# Machine-learning estimates for known or invented materials (not simulated directly)

compound  space group  system  functional  net magnetic moment of the vacancy supercell relative to the pristine supercell [μ_B]
InBi2SbSe5S  No. 166  neutral indium vacancy defect  ML-r2SCAN+rVV10  0.003
PaCr4N4  No. 87  neutral nitrogen vacancy defect  ML-r2SCAN  0.278
HgIn4As2Se  No. 10  neutral indium vacancy defect  ML-r2SCAN+rVV10  -0.001
CaAs2I8  No. 2  neutral iodine vacancy defect  ML-r2SCAN+rVV10  0.972
CuCd2GaSe4  I-42m  neutral Se vacancy  ML-r2SCAN+rVV10  -0.002
Nb2Mg3S8  No. 55  neutral sulfur vacancy defect  ML-r2SCAN  0.001
ScZnBN  No. 129  neutral nitrogen vacancy defect  ML-r2SCAN  -0.001
Ti8ON3  C2/m  neutral N vacancy  ML-r2SCAN  -0.001